# Values estimated by a neural network for real and hypothetical materials

ML-r2SCAN predicts that Ag3CoGa2La8Tl6 in No. 129 has a highest plasma frequency of 2.4 eV. ML-r2SCAN predicts that Ag3MgPb in No. 63 has a highest plasma frequency of 6.3 eV. ML-r2SCAN gives AgAu2Pt in No. 65 a highest plasma frequency of 7.3 eV. ML-r2SCAN gives BCrHoTi in No. 164 a highest plasma frequency of 2.9 eV.